These calculated values have been blurred a little, so none is exact.

According to approximate HSE06 + SOC, the ΔEc (In0.3125Al0.6875P relative to In0.125Al0.875As0.375P0.625) for In0.125Al0.875As0.375P0.625/In0.3125Al0.6875P on GaAs(001) equals about -0.2 eV.
Q: What is the approximate HSE06 + SOC ΔEc (GaAs0.125P0.875 relative to In0.0625Al0.9375P) for the Al0.9375In0.0625P/GaP0.875As0.125 interface (substrate: In0.0625Al0.9375P(001))? A: about 0.52 eV.
For the ΔEc (NaNb0.75Sb0.25O3 relative to Ba0.5Sr0.5TiO3) of the Sr0.5Ba0.5TiO3/NaSb0.25Nb0.75O3 interface (substrate: PbGeO3(001)) (remark: this method failed a lab check: barrier for electrons), approximate dielectric-dependent hybrid + SOC yields about -0.05 eV.
The short answer is that the approximate HSE06 + SOC ΔEc (In0.4375Al0.3125Ga0.25As relative to GaAs) for the GaAs/In0.4375Al0.3125Ga0.25As interface (substrate: GaAs(001)) is about -0.12 eV.
For the ΔEc (In0.6875Al0.3125As0.6875Sb0.3125 relative to InAs) of the InAs/In0.6875Al0.3125As0.6875Sb0.3125 interface (substrate: GaSb(001)), approximate HSE06 + SOC yields about 0.30 eV.
Based on approximate dielectric-dependent hybrid + SOC, the ΔEc (LaInO3 relative to PbZr0.75Hf0.25O3) for the PbHf0.25Zr0.75O3/LaInO3 interface (substrate: LaInO3(001)) (remark: this method failed a lab check: barrier for electrons) is estimated at 0.6 eV.
[approximate HSE06 + SOC] The ΔEc (In0.3125Ga0.6875As relative to AlAs0.4375Sb0.5625) for the AlSb0.5625As0.4375/Ga0.6875In0.3125As interface (substrate: InP(001)) is about -0.7 eV.
The entry for the Al0.625Ga0.375As0.125P0.875/In0.3125Ga0.6875As0.9375P0.0625 interface (substrate: AlAs(001)) records the approximate HSE06 + SOC ΔEc (In0.3125Ga0.6875As0.9375P0.0625 relative to Al0.625Ga0.375As0.125P0.875) as about -0.16 eV.
Evaluating the ΔEc (Ge relative to Al0.9375Ga0.0625As0.5625P0.4375) for Al0.9375Ga0.0625As0.5625P0.4375/Ge on Ge(110) (remark: this method failed a lab check: barrier for electrons) with approximate HSE06 + SOC gives about 0.40 eV.
We consider the PbZrO3/PbSnO3 interface (substrate: PbSnO3(001)) (remark: this method failed a lab check: barrier for electrons), for which the approximate dielectric-dependent hybrid + SOC ΔEc (PbSnO3 relative to PbZrO3) is about -0.8 eV.
For the Cd0.5Zn0.5S/Zn0.625Hg0.375S interface (substrate: ZnSe(001)), we find the approximate HSE06 + SOC ΔEc (Hg0.375Zn0.625S relative to Zn0.5Cd0.5S) to be -0.41 eV.
Note that the approximate HSE06 + SOC ΔEc (GaSb relative to In0.5625Al0.4375As0.5Sb0.5) for the In0.5625Al0.4375As0.5Sb0.5/GaSb interface (substrate: GaSb(001)) is 0.08 eV.
Within approximate HSE06 + SOC, the ΔEc (Si0.90625Sn0.09375 relative to Si0.53125Ge0.46875) for the Ge0.46875Si0.53125/Sn0.09375Si0.90625 interface (substrate: Si0.5Ge0.5(001)) comes to about -0.34 eV.
The approximate HSE06 + SOC ΔEc (AlN relative to In0.125Al0.75Ga0.125N) for the In0.125Al0.75Ga0.125N/AlN interface (substrate: AlN(0001)) is 1.1 eV.
